Li2MgSbF7 in Pbam | ML-r²SCAN+rVV10 | G: 31.2 GPa
amorphous Zr89Y11 oxide | ML-r²SCAN+rVV10 (remark: a learned potential made the glass) | formation energy: -3.69 eV atom⁻¹
YBiSc₂(BO₃)₄ in P-1, oxygen monovacancy, in the growth that favours it most | ML-r²SCAN with HSE06 band edges (remark: further charges may be stable) | formation energy with the Fermi level at midgap: 2.45 eV
TiSiH in C2/m | ML-r2SCAN | G: 93 GPa
MgCdCo₂F₈ in Cmmm | ML-r²SCAN+U+rVV10 | G: 32.1 GPa
amorphous ZrSiN (atomic ratio Zr:Si:N = 49:46:5) | ML-r2SCAN (remark: a learned potential made the glass) | formation energy: -0.70 eV atom⁻¹
BaGd₂Se₆ in Immm, gadolinium-site zinc, in the growth that favours it most | ML-r²SCAN with HSE06 band edges (remark: further charges may be stable) | formation energy with the Fermi level at midgap: 0.97 eV
HfTi₃Cu₂ in P4/mmm | ML-r2SCAN | estimated electronic band gap: 0.00 eV
Pt(001) on TiSi-terminated Ti₅Si₃(10−11) | ML-r²SCAN+rVV10 (remark: this method failed a lab check) | work of separation W_sep: 5.31 J m⁻²
C₁₆H₈BrClF₃NO in P-1 | ML-r²SCAN+rVV10 | effective mass of a hole (m*h): 7.8 mₑ
amorphous WMo (atomic ratio W:Mo = 74:26) | ML-r2SCAN (remark: a learned potential made the glass) | formation energy: 0.41 eV atom⁻¹
YTeI (2L) | ML-r²SCAN+rVV10 (remark: this method failed a lab check) | ideal work of separation: 0.202 J m⁻²
amorphous SiO2/HfO2 with an oxide layer of 75% Ba and 25% Ti | ML-r2SCAN (remark: a learned potential made the glass; this method failed a lab check; the HfO2 is largely crystalline) | threshold voltage shift: -1.120 V
P42/mnm TaO2(100) on Fm-3m PbSe(110) | ML-r²SCAN+rVV10 with HSE06 band edges (remark: this method failed a lab check) | barrier height ΦBn: -0.50 eV
Rb₂S(110)/GaAs(111)B stack | ML-r²SCAN+rVV10 with HSE06 band edges | valence band offset (film relative to the substrate): -1.20 eV
amorphous TaNH (atomic ratio Ta:N:H = 30:36:34, ρ = 2.210 g/cm³) | ML-r²SCAN+rVV10 (remark: a learned potential made the glass) | E-modulus: 164 GPa
K₂ZrTe₃ in C2/m | ML-HSE06, on the structure from r²SCAN | ion-clamped dielectric constant from the HSE06 hybrid functional: 6.63
TaSi₂/3C-SiC(001) Schottky junction | ML-r²SCAN with HSE06 band edges (remark: this method failed a lab check) | barrier height ΦBn: 0.42 eV
GdSb₂Ge in P4/mmm | ML-r2SCAN | estimated electronic band gap: 0.00 eV
NaCl(100)/Si(110) stack | ML-r²SCAN+rVV10 with HSE06 band edges | valence band offset (film relative to the substrate): -3.40 eV
potassium in tungsten at 650 K | ML-r2SCAN | Gibbs free energy of grain boundary segregation: -2.71 eV
Ni2AuAl in P4/mmm, (102) surface | ML-r2SCAN | workfunction: 4.86 eV
Hf₂Zr₃N₄ in C2/m, neutral nitrogen monovacancy, N-rich | ML-r2SCAN | defect formation energy: 3.71 eV
SrRuN₃ in P2/m, (101) surface plane | ML-r2SCAN | surface energy per unit area: 0.58 J m⁻²